Q: What does ML-r²SCAN give for SrHf3K4 (P63/mmc)?
A: The reflectance (633 nm) is 47.4 %.

Task: estimate the ML-r2SCAN+rVV10 result for Cs2Lu2Sb2Se (I4/mmm).
Answer: reflectance (633 nm) 30.2 %

Task: estimate the ML-r²SCAN result for YHf3Rh8 (R3m).
Answer: reflectance (633 nm) 66.8 %

Task: estimate the ML-r²SCAN result for ScNi12B6 (Cmc21).
Answer: reflectance (633 nm) 57.9 %

Task: estimate the ML-r²SCAN result for Sr2Sc2Si2O (I4/mmm).
Answer: reflectance (633 nm) 38.8 %

Task: estimate the ML-r²SCAN result for Sc2As3PPd10 (Immm).
Answer: reflectance (633 nm) 53.7 %

Q: What does ML-r²SCAN give for NiMn4Ga5 (P4/mmm)?
A: The reflectance (633 nm) is 52.9 %.

Q: What does ML-r²SCAN give for Sr3Zn2Sn3 (Cmmm)?
A: The reflectance (633 nm) is 54.1 %.

Task: estimate the ML-r²SCAN result for La2Y2Sc4Al9Ir5 (P-1).
Answer: reflectance (633 nm) 53.6 %

Q: What does ML-r²SCAN give for Ba6IrAg3 (P21/c)?
A: The reflectance (633 nm) is 49.2 %.

Task: estimate the ML-r²SCAN result for ZrY4Co5 (P4/mmm).
Answer: reflectance (633 nm) 46.7 %

Q: What does ML-r²SCAN give for Mg5AgFe8 (I-4)?
A: The reflectance (633 nm) is 61.7 %.

Task: estimate the ML-r²SCAN result for MgTi8In2 (Immm).
Answer: reflectance (633 nm) 55.9 %

Q: What does ML-r²SCAN give for Pd4B3 (Pnma)?
A: The reflectance (633 nm) is 53.7 %.

Q: What does ML-r²SCAN give for ScVRu2 (Fm-3m)?
A: The reflectance (633 nm) is 63.1 %.

Q: What does ML-r²SCAN give for Ba4Au3Sb (I4/mmm)?
A: The reflectance (633 nm) is 47.6 %.